# A fitted model's guesses for materials that may not exist (not first-principles results)

We ran ML-r²SCAN+U on BiMnO(PO4) in P2/c (T = 300 K) and found that its isotopically pure lattice thermal conductivity is 2.0 W/(m K). We ran ML-r²SCAN+D4 on the (010) surface of BSe in Cmc21 and found that its surface energy is 0.1 J/m2. When Mg3Ga10Si3P16 in P-43n is calculated with ML-DFT-r2SCAN, the estimated band gap is 1.9 eV. When crystalline AuLa on amorphous ZrO2 is calculated with ML-DFT-r2SCAN (remark: a learned potential made the glass; this method failed a lab check), the effective work function is 3.6 eV. We ran ML-DFT-r2SCAN on SrZnTa2O8 in P2/c and found that its mean electron effective mass is 4 m_e. When S on Te's site in AgAlTeS in I212121 (in the growth that favours it most) is calculated with ML-r²SCAN+rVV10 with HSE06 band edges (remark: further charges may be stable), the formation energy with Fermi level in mid gap is 0.1 eV. We ran ML-DFT-r2SCAN on glassy Fe44P36Co20 (remark: a learned potential made the glass; the modulus is about 15% above a fully relaxed glass's) and found that its Young's modulus is 162 GPa. We ran ML-DFT-r2SCAN on glassy Co81B14Hf5 (remark: a learned potential made the glass; the modulus is about 15% above a fully relaxed glass's) and found that its Young's modulus is 165 GPa. We ran ML-DFT-r2SCAN on the interface between Ti3Pt5 and N-terminated diamond(110) and found that its interface energy is 4.9 J/m². We ran ML-DD-RSH-CAM with spin-orbit coupling on Ag4HgHf2S7 in R3m and found that its estimated band gap is 1.9 eV. When a (001) slab of Mg3Ga5Te3As5 in P2_1/m is calculated with ML-DFT-r2SCAN, the ionization energy is 5.1 eV. When interstitial O in WSeO in R3m (in the growth that favours it most) is calculated with ML-r²SCAN+rVV10 with HSE06 band edges (remark: further charges may be stable), the formation energy with Fermi level in mid gap is 2.6 eV.